Machine-learning estimates, not calculations

formula & space group & case & theory & remark & result \\
\hline
4H-SiC & P63mc & Ga-on-C substitution and the B-on-Si substitution side by side & estimated HSE06 & shallow levels aren't counted & ε(+1/0) referenced to the valence band edge 0.71 eV \\
monoclinic HfO2 & - & Al_Hf-Mn_i pair & estimated HSE06 & shallow levels aren't counted & transition level for +4/+3 relative to the VBM 0.7 eV \\